Neural-network predictions (not simulated directly):

With ML-DFT (r2SCAN), we obtain for MnAl3Ge (P21) a bulk modulus B<sub>0</sub> of 84 GPa.